Crystal, Functional, Remark, Threshold voltage shift [V]
"(Ge,Na)Ox-inserted amorphous SiO2/HfO2 (inserted cations: 75% Ge, 25% Na)", ML-r²SCAN, a learned potential made the glass; this method failed a lab check; the HfO2 is largely crystalline, -0.55
amorphous SiO2/HfO2 with an oxide layer of 50% Ca and 50% Ta, ML-r²SCAN, a learned potential made the glass; this method failed a lab check; the HfO2 is largely crystalline, -0.47
a-SiO2/silver oxide/a-HfO2 heterostructure with an interlayer cation sheet density of 10.9×10¹⁴ cm⁻², ML-r²SCAN, a learned potential made the glass; this method failed a lab check; the HfO2 is largely crystalline, -0.95
amorphous SiO2/HfO2 with an oxide layer of 75% Eu and 25% Tm, ML-r²SCAN, a learned potential made the glass; this method failed a lab check; the HfO2 is largely crystalline, -0.38
"(Gd,V)Ox-inserted amorphous SiO2/HfO2 (inserted cations: 50% Gd, 50% V)", ML-r²SCAN, a learned potential made the glass; this method failed a lab check; the HfO2 is largely crystalline, -0.26
amorphous SiO2/HfO2 with an oxide layer of 50% Li and 50% Ge, ML-r²SCAN, a learned potential made the glass; this method failed a lab check; the HfO2 is largely crystalline, -0.54
"(W,Sr)Ox-inserted amorphous SiO2/HfO2 (inserted cations: 75% W, 25% Sr)", ML-r²SCAN, a learned potential made the glass; this method failed a lab check; the HfO2 is largely crystalline, -0.50
"(Ga,Gd)Ox-inserted amorphous SiO2/HfO2 (inserted cations: 75% Ga, 25% Gd)", ML-r²SCAN, a learned potential made the glass; this method failed a lab check; the HfO2 is largely crystalline, -0.06
"(Na,W)Ox-inserted amorphous SiO2/HfO2 (inserted cations: 50% Na, 50% W)", ML-r²SCAN, a learned potential made the glass; this method failed a lab check; the HfO2 is largely crystalline, -1.01
amorphous SiO2/HfO2 with a dipole layer of Tm oxide, ML-r²SCAN, a learned potential made the glass; this method failed a lab check; the HfO2 is largely crystalline, -0.24
"a-SiO2/(Nb,Zr)Ox/a-HfO2 (interlayer with Nb:Zr = 50:50 and 10.9×10¹⁴ cations cm⁻²)", ML-r²SCAN, a learned potential made the glass; this method failed a lab check; the HfO2 is largely crystalline, -0.11
"(Tm,Y)Ox-inserted amorphous SiO2/HfO2 (inserted cations: 75% Tm, 25% Y)", ML-r²SCAN, a learned potential made the glass; this method failed a lab check; the HfO2 is largely crystalline, -0.28
"(B,Nb)Ox-inserted amorphous SiO2/HfO2 (inserted cations: 75% B, 25% Nb)", ML-r²SCAN, a learned potential made the glass; this method failed a lab check; the HfO2 is largely crystalline, -0.14
"(Al,Ra)Ox-inserted amorphous SiO2/HfO2 (inserted cations: 50% Al, 50% Ra)", ML-r²SCAN, a learned potential made the glass; this method failed a lab check; the HfO2 is largely crystalline, -0.61
amorphous SiO2/HfO2 with an oxide layer of 75% Th and 25% La, ML-r²SCAN, a learned potential made the glass; this method failed a lab check; the HfO2 is largely crystalline, -0.46
"(Nb,V)Ox-inserted amorphous SiO2/HfO2 (inserted cations: 50% Nb, 50% V)", ML-r²SCAN, a learned potential made the glass; this method failed a lab check; the HfO2 is largely crystalline, -0.27
"(Y,Sc)Ox-inserted amorphous SiO2/HfO2 (inserted cations: 50% Y, 50% Sc)", ML-r²SCAN, a learned potential made the glass; this method failed a lab check; the HfO2 is largely crystalline, -0.27
"(C,Be)Ox-inserted amorphous SiO2/HfO2 (inserted cations: 75% C, 25% Be)", ML-r²SCAN, a learned potential made the glass; this method failed a lab check; the HfO2 is largely crystalline, -0.37
"(B,W)Ox-inserted amorphous SiO2/HfO2 (inserted cations: 50% B, 50% W)", ML-r²SCAN, a learned potential made the glass; this method failed a lab check; the HfO2 is largely crystalline, -0.21
"(Ho,Y)Ox-inserted amorphous SiO2/HfO2 (inserted cations: 75% Ho, 25% Y)", ML-r²SCAN, a learned potential made the glass; this method failed a lab check; the HfO2 is largely crystalline, -0.35
"(P,Ti)Ox-inserted amorphous SiO2/HfO2 (inserted cations: 75% P, 25% Ti)", ML-r²SCAN, a learned potential made the glass; this method failed a lab check; the HfO2 is largely crystalline, -0.42
amorphous SiO2/HfO2 with an oxide layer of 75% Dy and 25% Li, ML-r²SCAN, a learned potential made the glass; this method failed a lab check; the HfO2 is largely crystalline, -0.57
"(Zr,Th)Ox-inserted amorphous SiO2/HfO2 (inserted cations: 75% Zr, 25% Th)", ML-r²SCAN, a learned potential made the glass; this method failed a lab check; the HfO2 is largely crystalline, -0.18
"(Sn,Pr)Ox-inserted amorphous SiO2/HfO2 (inserted cations: 75% Sn, 25% Pr)", ML-r²SCAN, a learned potential made the glass; this method failed a lab check; the HfO2 is largely crystalline, -0.18